{"formula": "PbHfO3/SrHfO3 heterostructure, strained to Sr0.5Pb0.5TiO3 (001)", "xc": "an ML model of a dielectric-dependent hybrid + spin-orbit coupling", "remark": "this method failed a lab check", "band offset VBM(first layer) − VBM(second layer) [eV]": 1.26}